Surrogate-model predictions

ML-predicted hybrid DFT (HSE06) run on wurtzite AlN (P63mc), La on Al's site next to interstitial Co (remark: shallow levels aren't counted) finished: transition level ε(0/-) measured from the VBM = 5.08 eV
ML-estimated hybrid DFT (HSE06) run on monoclinic HfO2 (P21/c), As on Hf's site next to interstitial N (remark: shallow levels aren't counted) finished: transition level ε(2+/0) measured down from the CBM = 3.45 eV
surrogate hybrid DFT (HSE06) run on α-quartz SiO2 (P3221), Cu on Si's site next to Y on Si's site finished: binding energy (energy cost of separating the pair) for n-type limit, E_F = E_c = -1.67 eV
ML-estimated hybrid DFT (HSE06) run on cubic BN, chromium in an interstitial position complexed with boron-site magnesium (Cr_i–Mg_B) finished: binding energy (energy cost of separating the pair) for E_F = E_v + E_g/2 = 1.88 eV
surrogate hybrid DFT (HSE06) run on α-Al2O3, aluminum-site zinc complexed with aluminum-site tantalum (ZnAl–TaAl) (remark: shallow levels aren't counted) finished: transition level ε(+/0) measured down from the CBM = 2.93 eV
ML-predicted hybrid DFT (HSE06) run on bixbyite In2O3 (Ia-3), Na on In's site next to a vacancy of In (remark: shallow levels aren't counted) finished: transition level ε(-/2-) measured from the VBM = 1.72 eV
ML-estimated hybrid DFT (HSE06) run on GaN, gallium-site copper complexed with gallium-site boron (CuGa–BGa) (remark: shallow levels aren't counted) finished: transition level ε(0/-) measured from the VBM = 0.76 eV
surrogate hybrid DFT (HSE06) run on beta-Si3N4 (P63/m), Ta on Si's site next to interstitial K finished: binding energy (energy cost of separating the pair) for (Ta_Si-K_i) (q = 0) from Ta_Si (q = -1) + K_i (q = +1) = 1.39 eV
ML-hybrid DFT (HSE06) run on monoclinic ZrO2 (P21/c), Ta on Zr's site next to interstitial C finished: binding energy (energy cost of separating the pair) for neutral defects = 1.61 eV
estimated hybrid DFT (HSE06) run on molybdenite (MoS2) (No. 194), copper in an interstitial position complexed with molybdenum-site titanium (Cu_i–Ti_Mo) (remark: shallow levels aren't counted) finished: transition level ε(0/-) measured from the VBM = 0.2 eV
surrogate hybrid DFT (HSE06) run on 4H-SiC, silicon-site phosphorus complexed with silicon-site nitrogen (PSi–NSi) finished: binding energy (energy cost of separating the pair) for (N_Si-P_Si) (q = 0) from N_Si (q = -1) + P_Si (q = +1) = 0.99 eV
estimated hybrid DFT (HSE06) run on hexagonal GeO2, beryllium in an interstitial position complexed with germanium-site iron (Be_i–Fe_Ge) finished: binding energy (energy cost of separating the pair) for (Fe_Ge-Be_i) (q = +2) from Fe_Ge (q = 0) + Be_i (q = +2) = 0.34 eV
ML-DFT (r2SCAN) run on ordered ferroelectric Hf0.5Zr0.5O2 (No. 7), selenium hopping between interstitial positions, net charge 0 finished: migration barrier = 0.91 eV
ML-hybrid DFT (HSE06) run on InP, indium-site zinc complexed with indium-site silver (ZnIn–AgIn) (remark: shallow levels aren't counted) finished: transition level ε(2-/3-) measured down from the CBM = 0.38 eV
estimated hybrid DFT (HSE06) run on Si, vanadium in an interstitial position complexed with a substitutional indium atom (remark: shallow levels aren't counted) finished: transition level ε(+/0) measured from the VBM = 0.85 eV
surrogate hybrid DFT (HSE06) run on alpha-SnO (No. 129), vanadium in an interstitial position complexed with carbon in an interstitial position (remark: shallow levels aren't counted) finished: transition level ε(2+/+) measured from the VBM = 0.32 eV
ML-estimated hybrid DFT (HSE06) run on Ge, substitutional palladium atom complexed with a substitutional arsenic atom (PdGe–AsGe) (remark: shallow levels aren't counted) finished: transition level ε(+/0) measured from the VBM = 0.19 eV
ML-predicted hybrid DFT (HSE06) run on monoclinic Ga2O3, gallium-site molybdenum complexed with gallium-site indium (MoGa–InGa) (remark: shallow levels aren't counted) finished: transition level ε(2+/+) measured from the VBM = 2.04 eV
estimated hybrid DFT (HSE06) run on diamond (C), substitutional oxygen atom complexed with a substitutional gallium atom (OC–GaC) (remark: shallow levels aren't counted) finished: transition level ε(+/0) measured from the VBM = 1.22 eV
surrogate DFT (r2SCAN) run on Y2O3 (Ia-3), Ti migration by the interstitial mechanism, bixbyite, charge 0 finished: migration barrier = 1.52 eV
ML-hybrid DFT (HSE06) run on anatase TiO2, iron in an interstitial position complexed with oxygen-site tellurium (Fe_i–Te_O) (remark: shallow levels aren't counted) finished: transition level ε(4+/2+) measured from the VBM = 1.82 eV